# A fitted model's guesses for materials that may not exist (not first-principles results)

We ran ML-HSE06 hybrid DFT on Pd₃NiSe₄ (space group R-3m) and found that its predicted band gap is 0.00 eV.

When Cu₄CaO₃ (space group Pmmm) is calculated with ML-HSE06 hybrid DFT, the predicted band gap is 1.47 eV.